ordered Sc0.125Al0.375Ga0.5N in P2_1/c, no. 14
functional: ML-r²SCAN+rVV10
shear modulus: 98 GPa

Ti3Ba4O10 in Fmm2, no. 42, point defect N_O
functional: ML-HSE06 hybrid DFT
remark: further charges may be stable
transition level above valence band (0/-1): 1.7 eV

RbSrSb in Pnma, Sb vacancy
functional: ML-r²SCAN with HSE06 band edges
remark: further charges may be stable
transition level above valence band (+1/0): 1.7 eV

Cu13Be13C4 in Cmm2, no. 35, (001) surface
functional: ML-r2SCAN meta-GGA
work function: 4.6 eV

ordered Mg0.25Zn0.75Se in P-43m, no. 215, point defect Pm_Mg
functional: ML-HSE06 hybrid DFT
remark: further charges may be stable; 4f levels left out
transition level above valence band (+1/0): 2.6 eV

ScZrSi2 in I4/mmm, (100) surface
functional: ML-r2SCAN meta-GGA
work function: 4.0 eV

A15 W, dilute-limit Ag incorporation
functional: ML-r2SCAN meta-GGA
heat of solution from its element: 2.4 eV

Pd2LaSi in Cmcm
functional: ML-r2SCAN meta-GGA
bulk modulus: 113 GPa